ML estimates for possibly hypothetical materials (not simulated directly)

| Compound | Space group | Case | Theory | Remark | Result |
|---|---|---|---|---|---|
| a-Si₀.₈Ba₀.₂O₁.₈ gate dielectric on Si | - | - | ML-r2SCAN with hybrid band edges | a learned potential made the glass; this method failed a lab check | conduction-band edge of Si₀.₈Ba₀.₂O₁.₈ above that of Si 2.3 eV |
| Br2 Rb7 Tl1 | R3̄m | (101̄7) surface | ML-r²SCAN | - | workfunction 1.9 eV |
| Al3 Cu13 | Amm2 | - | ML-r²SCAN | - | ωp 7.4 eV |
| Ag1 Te2 Y1 | P4̄2₁m | vanadium-on-Y substitution | ML-r2SCAN+rVV10 with HSE06 band edges | further charges may be stable | (0/-) charge transition level above the VBM 0.5 eV |